Approximate values from a learned model for known or invented materials.

compound & symmetry & system & functional & result \\
\hline
C$_{10}$H$_{22}$NPt & P$\bar{1}$ & - & ML-r2SCAN+rVV10 & effective hole mass 14.4 mₑ \\
NaCSO$_{3}$Cl$_{3}$·H$_{2}$O & P2$_{1}$/c & - & ML-r2SCAN+rVV10 & effective hole mass 18.2 mₑ \\
iron oxybromide (FeOBr) & Pmmn & - & ML-r2SCAN+U+rVV10 & effective hole mass 0.91 mₑ \\
arsenic trisulfide (As$_{2}$S$_{3}$) & R$\bar{3}$m & - & ML-r2SCAN+rVV10 & effective hole mass 0.56 mₑ \\
AcS2O3·2H2O & P21/c & - & ML-r2SCAN+rVV10 & effective hole mass 6.9 mₑ \\
GaLuH$_{6}$ & R$\bar{3}$m & - & ML-r2SCAN & effective hole mass 0.48 mₑ \\
Cu$_{2}$Ba$_{2}$Se$_{2}$S & C2/m & - & ML-r2SCAN & effective hole mass 1.01 mₑ \\
C$_{10}$H$_{12}$Ag$_{2}$N$_{2}$O$_{6}$S$_{8}$ & P2$_{1}$/c & - & ML-r2SCAN+rVV10 & effective hole mass 4.0 mₑ \\
KRb3Ga4P4O14 & P-3m1 & - & ML-r2SCAN & effective hole mass 5.2 mₑ \\
Ni$_{3}$Ti$_{8}$Ca$_{3}$Sr$_{2}$O$_{24}$ & F222 & - & ML-r2SCAN+U & effective hole mass 3.7 mₑ \\
C$_{4}$H$_{12}$N$_{2}$O$_{13}$Sr$_{2}$ & P$\bar{1}$ & - & ML-r2SCAN+rVV10 & effective hole mass 18.1 mₑ \\
Bi$_{5}$K$_{11}$O$_{11}$ & Cm & - & ML-r2SCAN+rVV10 & effective hole mass 2.88 mₑ \\
SnPt$_{3}$K$_{2}$Se$_{6}$ & R$\bar{3}$m & - & ML-r2SCAN+rVV10 & effective hole mass 1.30 mₑ \\
C$_{4}$H$_{8}$MnS$_{2}$O$_{6}$ & C2/c & - & ML-r2SCAN+U+rVV10 & effective hole mass 16.3 mₑ \\
Cu$_{2}$SrSiS$_{4}$ & I$\bar{4}$2m & - & ML-r2SCAN+rVV10 & effective hole mass 0.80 mₑ \\
SnCdAg$_{2}$SeS$_{3}$ & Pc & carriers: holes & ML-HSE06 with spin-orbit coupling where it matters, averaged at 300 K, over all directions & avg. m$_{h}$* at the HSE06 level 0.87 mₑ \\
PdKRbTeO$_{5}$ & P2$_{1}$/m & - & ML-r2SCAN & effective hole mass 6.7 mₑ \\
Ag$_{2}$IF & Cmce & - & ML-r2SCAN+rVV10 & effective hole mass 0.97 mₑ \\
CoMgF$_{5}$ & C2/c & - & ML-r2SCAN+U & effective hole mass 10.1 mₑ \\
Li2Ca2NdYF12 & Pc & - & ML-r2SCAN & effective hole mass 14.7 mₑ \\
HfNaP$_{2}$Se$_{6}$ & P2$_{1}$2$_{1}$2$_{1}$ & - & ML-r2SCAN+rVV10 & effective hole mass 3.5 mₑ \\
AgRb$_{5}$As$_{2}$ & P6$_{3}$/mmc & - & ML-r2SCAN+rVV10 & effective hole mass 2.91 mₑ \\
Cs2TmSc4VO10 & P1 & - & ML-r2SCAN+U & effective hole mass 26.8 mₑ \\
LiHPO$_{4}$·2H$_{2}$O & Cc & - & ML-r2SCAN+rVV10 & effective hole mass 17.5 mₑ \\
PbLi$_{2}$Cl$_{4}$ & I$\bar{4}$2d & - & ML-r2SCAN+rVV10 & effective hole mass 2.27 mₑ \\
Zn$_{4}$Ba$_{6}$Ge$_{3}$Ti$_{7}$N$_{20}$ & Pm & carriers: holes & ML-HSE06 with spin-orbit coupling where it matters, averaged at 300 K & avg. m$_{h}$* at the HSE06 level 1.43 mₑ \\
monoclinic zinc molybdate & - & - & ML-r2SCAN+U+rVV10 & direction-averaged hole mass 2.22 mₑ \\
Rh$_{2}$DyLi$_{3}$O$_{6}$ & C2/m & - & ML-r2SCAN & effective hole mass 5.0 mₑ \\
CdNa$_{2}$H$_{4}$ & Pnma & - & ML-r2SCAN & effective hole mass 1.70 mₑ \\
VTlPrBO$_{6}$ & P1 & - & ML-r2SCAN & effective hole mass 2.91 mₑ \\
RaRuB$_{2}$O$_{6}$ & R$\bar{3}$c & - & ML-r2SCAN & effective hole mass 3.4 mₑ \\
AcYLi$_{2}$O$_{4}$ & P4/n & - & ML-r2SCAN & effective hole mass 2.07 mₑ \\